AgNbO3 (Pmc21) | ML-r2SCAN (remark: without LO-TO splitting) | ω_max(Γ) 896 cm⁻¹
tetragonal LiI (lithium iodide) (I41/amd) | ML-r2SCAN (remark: without LO-TO splitting) | ω_max(Γ) 234 cm⁻¹
triclinic SrLuFeSnO6 (P-1) | ML-r2SCAN+U (remark: without LO-TO splitting) | ω_max(Γ) 701 cm⁻¹
DySc(BO3)2 (P21) | ML-r2SCAN (remark: without LO-TO splitting) | ω_max(Γ) 1362 cm⁻¹
tetragonal Rh4Ir5Sb5 (I-4) | ML-r2SCAN (remark: without LO-TO splitting) | ω_max(Γ) 229 cm⁻¹
monoclinic ordered Ba0.5Sr1.5InO3Cl (Pm) | ML-HSE06 (remark: without LO-TO splitting) | ω_max(Γ) 636 cm⁻¹
monoclinic La7YBi24S48 (P21/m) | ML-r2SCAN (remark: without LO-TO splitting) | ω_max(Γ) 330 cm⁻¹
orthorhombic GeTe (germanium telluride) (Cmc21) | ML-r2SCAN+rVV10 (remark: without LO-TO splitting) | ω_max(Γ) 200 cm⁻¹